Values estimated by a neural network for real and hypothetical materials (not simulated directly):

Calculations on the (010) surface of MgCu6Al6 in Immm with ML-r2SCAN yield a surface energy per unit area of 1.34 J m-2.

Calculations on a (30-32) slab of PtZnIn in P-62m with ML-r2SCAN yield a surface energy per unit area of 0.95 J m-2.

Calculations on the (001) surface of Fe6GaAl5 in Cmmm with ML-r2SCAN yield a surface energy per unit area of 1.96 J m-2.

Calculations on a (10-10) slab of silver bromide in P-3m1 with ML-r2SCAN+rVV10 yield a surface energy per unit area of 0.26 J m-2.

Calculations on a (101) slab of GeIn2 in C2/m with ML-r2SCAN yield a surface energy per unit area of 0.44 J m-2.

With ML-r2SCAN, we obtain for a (100) slab of La3IrAg2 in Cmmm a surface energy per unit area of 0.76 J m-2.

Calculations on a (010) slab of Li2Nb3O3 in Cm with ML-r2SCAN yield a surface energy per unit area of 1.51 J m-2.

With ML-r2SCAN, we obtain for a (20-3) slab of CuMg28AuAl2O32 in C2/c a surface energy per unit area of 1.09 J m-2.

With ML-r2SCAN, we obtain for a (110) slab of GaNiPd2O6 in Cmmm a surface energy per unit area of 1.32 J m-2.

With ML-r2SCAN, we obtain for a (010) slab of LiMg3Al16CuNi3 in Cm a surface energy per unit area of 1.18 J m-2.

Calculations on a (001) slab of La3Dy3Ge8C4N22 in P-1 with ML-r2SCAN yield a surface energy per unit area of 1.10 J m-2.

With ML-r2SCAN, we obtain for a (011) slab of K2ZnCdP6O18 in Cmcm a surface energy per unit area of 0.53 J m-2.